Machine-learning estimates, not calculations

At the ML-estimated r2SCAN+rVV10 level, Nd₂O₃(0001)/InGaO₃(0001) shows a separation work of 1.4 J m⁻².

According to ML-estimated r2SCAN+rVV10, NdGa₂(0001)/Ta₂O₅(100) (remark: this method failed a lab check: work of separation) has a separation work of 1.9 J m⁻².

According to ML-estimated r2SCAN+rVV10, HfB₂(101̄1)/SrMg(100) has a separation work of 2.2 J m⁻².

According to ML-estimated r2SCAN+rVV10, YB₁₂(100)/YGa₂(101̄1) has a separation work of 2.7 J m⁻².

According to ML-estimated r2SCAN+rVV10, C2/c ZrMo2O8(20-1) on P-3m1 La2O3(0001) has a separation work of 1.5 J m⁻².

At the ML-estimated r2SCAN+rVV10 level, R-3m Ti5Al2C3(0001) on Fm-3m MgSe(100) (remark: this method failed a lab check: work of separation) shows a separation work of 2.1 J m⁻².

According to ML-estimated r2SCAN+rVV10, FePt(001)/K₂Te(111) (remark: this method failed a lab check: work of separation) has a separation work of 0.8 J m⁻².

According to ML-estimated r2SCAN+rVV10, P-3m1 Ni2In3(0001) on R-3m Sb(0001) has a separation work of 1.1 J m⁻².

At the ML-estimated r2SCAN+rVV10 level, HfMo₂(100)/ZrS(001) shows a separation work of 2.7 J m⁻².

At the ML-estimated r2SCAN+rVV10 level, DyH₂(111)/SmRh(111) shows a separation work of 2.1 J m⁻².

According to ML-estimated r2SCAN+rVV10, Ta₂GaC(0001)/W₅Si₃(101) has a separation work of 5 J m⁻².

At the ML-estimated r2SCAN+rVV10 level, BeO(101̄0)/KCuO₂(010) shows a separation work of 0.4 J m⁻².

According to ML-estimated r2SCAN+rVV10, ScPt₃(100)/WSe₂(0001) (remark: this method failed a lab check: work of separation) has a separation work of 1.2 J m⁻².

According to ML-estimated r2SCAN+rVV10, Co₂AlSi₂(112̄0)/P(010) (remark: this method failed a lab check: work of separation) has a separation work of 1.5 J m⁻².

At the ML-estimated r2SCAN+rVV10 level, CuGaSe₂(110)/TlInSe₂(110) shows a separation work of 0.9 J m⁻².

According to ML-estimated r2SCAN+rVV10, TbZn(110)/LaSb(100) has a separation work of 1.5 J m⁻².